At the ML-r2SCAN+rVV10 level, Ca₃Th₇N₉ [I-42m] shows an enthalpy of formation of -1.61 eV/atom.
At the ML model of the study of adsorption in HSE06+D4 (starting from r2SCAN+rVV10's structures) level, the MnPt₆Zn (1 0 1) surface [P4/mmm] shows a ΔE_ads of S (HSE06-D4) of -1.93 eV.
According to ML-r2SCAN meta-GGA, the (10-12) surface of BaRe2O8 [P-3m1] has a γ_surf of 0.17 J m-2.
At the ML-r2SCAN+rVV10 with HSE06 band edges level, P42/nmc HfO2(101) on Fm-3m RbCl(100) shows a valence band discontinuity ΔEv (positive if higher in HfO₂) of -0.02 eV.
At the ML-HSE06 + spin-orbit coupling level, Al0.0625Ga0.9375As/In0.75Ga0.25As0.4375P0.5625 on AlAs(110) (remark: this method failed a lab check) shows a conduction band discontinuity ΔEc (positive if higher in In₀.₇₅Ga₀.₂₅As₀.₄₃₇₅P₀.₅₆₂₅) of -0.21 eV.
At the ML-r2SCANh level, silver orthoperiodate [R-3c] shows an electronic contribution to the dielectric constant of 5.29.
At the ML-r2SCAN meta-GGA level, amorphous Co49Fe31P20 (remark: a learned potential made the glass) shows a formation energy relative to the pure elements of -0.13 eV/atom.
According to ML-r2SCAN meta-GGA, Y₂V₃N₆ [C2/m] has a modulus of elasticity in shear of 124 GPa.
According to ML-r2SCAN with hybrid band edges, an a-Ta₀.₆Ti₀.₄O₂.₃/GaN stack (remark: a learned potential made the glass; this method failed a lab check) has a ΔEc (Ta₀.₆Ti₀.₄O₂.₃ relative to GaN) of 0.97 eV.
At the ML-r2SCAN meta-GGA level, Y₂Be₂Si₂C [I-42d] (remark: without LO-TO splitting) shows an ω_max(Γ) of 816 cm⁻¹.
At the ML-r2SCAN+rVV10 level, Al/Te site exchange in Al₂TeS₂ [I4₁md] (charge: 0) shows a close anti-site pair energy of 5.89 eV.
At the ML-r2SCAN meta-GGA level, amorphous SiO₂/HfO₂ with a mixed-oxide dipole layer (75% Dy, 25% Pa) (remark: a learned potential made the glass; this method failed a lab check; the HfO2 is largely crystalline) shows a ΔVT of -0.255 V.
According to ML-r2SCAN+rVV10, Pa(HCl₂)Cl₄ [P-1] has a conduction-band effective mass of 29 m0.
At the ML-HSE06 hybrid DFT level, amorphous Si₀.₇₁Mg₀.₂₉O₁.₀₀₂N₀.₄₇₂ (remark: a learned potential made the glass) shows an estimated bandgap energy with band tails included of 4.39 eV.
According to ML-r2SCAN+rVV10, the La₃TiBi₅ (10-10) surface [P6₃/mcm] has a work function φ of 3.45 eV.
At the ML-HSE06 hybrid DFT level, ordered Al₀.₅Ga₀.₅Sb₂O₄ [Amm2] shows an estimated VBM–CBM gap of 2.28 eV.